Estimates, from a fitted model

# ML-estimated band-gap energy [eV]
Ti0.8Te0.2O2 [No. 14] 2.95
BeGe0.05Si0.95P2 2.00
SbReS4 1.10
Mn0.03Al0.97HO2 5.14
Sb0.9P8.1O17 5.10
TiRbGdO4 [No. 129] 4.08
Co11(CuO15)2 0.88
Cu0.1Tl0.9Te 0.43
PdIr2F8 1.88
V0.3Sb1.5Bi0.24S2.96 1.03
Cs2.98Rb0.02O 1.94
CsAg1.99Cu0.01TeS6 2.04
SrBi0.9Sb0.1Se3 [No. 14] 0.77
CaEr2NiO5 2.76
CsY(TeO3)2 3.64
CsMgSe3Sm 2.73